To the reader: each result here is what a machine-learned model estimates the named functional would give, not a calculation or measurement. Some random noise has been added.

The predicted interstitial trapping energy (energy before capture minus energy after, neutral charge states throughout) for the defect in silicon made by adding a single Cu interstitial to the CV cluster, using ML-estimated HSE06, is 4.4 eV.
Using ML-estimated r2SCAN, we find that the segregation energy (negative when the best interface site is more stable than a site inside the semiconductor) for Mg on a host lattice site at the interface between TiSe (relaxed from COD 1538229) and Si(001) (remark: an idealized interface) is about -2.6 eV.
Estimated pair dissociation energy (energy needed to split the neutral pair into isolated neutral defects) for MoS2 (P63/mmc) with the S_i defect sitting right next to the Li-on-Mo substitution (ML-estimated HSE06): 1.27 eV.
In the ML-estimated HSE06 description of SiGe, ordered as zinc blende (the real alloy is random) with Br occupying one Si site sitting right next to a single Zn interstitial (remark: all defects neutral), the binding energy is 2.65 eV.
For an interface between Ni5Ga3 and Si(001) containing interstitial Ti (remark: an idealized interface), we find the ML-estimated r2SCAN dopant segregation energy (best interface site relative to the semiconductor interior, negative if the interface is preferred) to be -1.5 eV.
With exchange and correlation described by ML-estimated r2SCAN, the interface segregation energy for Al on a host lattice site where NiGe (MnP type) meets SiGe(110) (remark: an idealized interface) is -0.79 eV.
In the case of an interstitial Zn atom placed at the TiSi-on-Ge(110) interface (remark: an idealized interface), the best-site segregation energy from ML-estimated r2SCAN is -2.2 eV.
In the ML-estimated r2SCAN+rVV10 description of a film of Ag(001) on TiSi2(111) (C49 structure) with F at a coverage of 1.00 ML at the interface (remark: this method has passed no lab check, and failed one on pairs that react), the impurity-modified work of separation is 0.6 J/m2.
Using ML-estimated r2SCAN, we find that the work of adhesion (energy per area to part the interface into relaxed surfaces, leaving the impurity where the energy is lower) for Au(001) in contact with O-ended delafossite-type PtCoO2(0001) across an interface containing 0.60 ML of Cl (remark: not checked against measurements) is 0.0 J/m².
Evaluating the neutral complex binding energy for Sr at a site normally held by B in the first coordination shell of an extra C atom between lattice sites in BN (P63/mmc) with ML-estimated HSE06 gives 4.5 eV.
For ZrO2(101) (tetragonal zirconia structure) covered first with 7.7 Cl atoms per square nanometre and then with Cd(0001) (remark: not checked against measurements), we find the ML-estimated r2SCAN separation energy per unit area (after relaxation, impurity kept on the side that minimizes the energy) to be 0.4 J/m2.
Using ML-estimated r2SCAN, we find that the minimum segregation energy (interface minus semiconductor interior, at the most favourable site) for the S interstitial at the boundary between Si(110) and a film of Al (remark: an idealized interface) is -3.8 eV.
The entry for Bi substituting for Si at the plane of contact between Bi and Si(111) (remark: an idealized interface) records the ML-estimated r2SCAN segregation energy per dopant atom as -1.5 eV.
Checked the ML-estimated r2SCAN minimum segregation energy (interface minus semiconductor interior, at the most favourable site) for Li at an interstitial site at the interface of Si(111) with an overlayer of Er5Si3 (remark: an idealized interface) and got -0.5 eV.
